# Machine-learning estimates for real and hypothetical materials (not calculations)

VLiOF3 (#142)
functional: ML-HSE
high-frequency dielectric constant ε∞: 2.60

ZnGa2S4 (I-4), (110) surface, from the bulk band edges
functional: ML-r²SCAN
E_vac − E_VBM: 7.15 eV

Tb4GaSbS9 (Aea2), (100) surface, from the bulk band edges
functional: ML-r²SCAN
remark: 4f levels left out
E_vac − E_VBM: 5.81 eV

VIr on Si(111)
functional: ML-r²SCAN
areal energy density of the interface: 0.11 J m-2

amorphous Si61La26Co13 oxynitride with 13% N
functional: ML-r²SCAN
remark: a learned potential made the glass
static k value: 10.8

Li6Ge2Te7 (Pc), neutral Te vacancy, Te-rich
functional: ML-r²SCAN+rVV10
defect formation enthalpy ΔHf: 1.07 eV

Im-3m Ta(111) on I4/mmm Sr2TiO4(001)
functional: ML-r²SCAN+rVV10 with HSE06 band edges
remark: this method failed a lab check
Schottky barrier Φn: -0.07 eV

GaCo3Ti3 (#63)
functional: ML-r²SCAN
intraband plasma frequency: 2.61 eV

melt-quenched amorphous InAsSe (atomic ratio In:As:Se = 8:53:39)
functional: ML-r²SCAN
remark: a learned potential made the glass
static k value: 15.1

amorphous Zr0.8Ga0.2O1.9 gate dielectric on GaN
functional: ML-r²SCAN with hybrid band edges
remark: a learned potential made the glass; this method failed a lab check
conduction band lineup (Zr0.8Ga0.2O1.9 measured from GaN): 1.41 eV

Hf2PtAuAl2 (I-4m2)
functional: ML-r²SCAN
ΔHf: -0.81 eV per atom

melt-quenched amorphous Ge–Sc–O–N (36.2 at.% Ge, 2.7 at.% Sc, 30.6 at.% O and 30.6 at.% N)
functional: ML-r²SCAN with HSE06's shift
remark: a learned potential made the glass; this method failed a lab check
predicted Tauc band gap: 3.34 eV

Sc3CoC4 on α-Ga2O3(0001)
functional: ML-r²SCAN
areal energy density of the interface: -4.38 J m-2

BaSe (#225), Ba-site Y (Y_Ba)
functional: ML-HSE
remark: further charges may be stable
(+1/0) donor level above the valence band: 2.80 eV

Ru9ReV8Ta2 (#63)
functional: ML-r²SCAN
intraband plasma frequency: 3.68 eV

HfRh3 on β-Ga2O3(001)
functional: ML-r²SCAN with HSE06 band edges
remark: this method failed a lab check
Schottky barrier Φn: 0.24 eV

Al2Se3 (#9), Se antisite on the Al site (Se_Al), growth conditions most conducive to defect formation
functional: ML-r²SCAN with HSE06 band edges
remark: further charges may be stable
E_form (EF at midgap): 0.81 eV

Bi2SmPrO6 (#9)
functional: ML-r²SCAN
electron effective mass m*: 0.83 m0

hexagonal CrSi2, (11-21) surface plane
functional: ML-RPBE
ΔE_COOH* (RPBE): -1.02 eV

interface of KxNa1−xSbO3 (x = 0.5) with SrZrO3, pseudomorphic on KTaO3(001)
functional: an ML model of a dielectric-dependent hybrid+SOC
remark: this method failed a lab check
conduction band lineup (SrZrO3 measured from K0.5Na0.5SbO3): 3.95 eV

monolayer ZrS3 on Rh(110)
functional: ML-r²SCAN+rVV10 with HSE06 band edges
remark: this method failed a lab check
Schottky barrier Φn: 0.37 eV

Bi7SrBa4F44 (#140)
functional: ML-HSE
predicted VBM–CBM gap: 0.00 eV

HgCs2B9Se9 (#2)
functional: ML-B3LYP
remark: without LO-TO splitting
highest phonon wavenumber at q = 0 (without LO–TO splitting): 1018 cm^-1

Rh5Pd (#12), (001) surface plane
functional: ML-r²SCAN
surface energy γ: 2.17 J m-2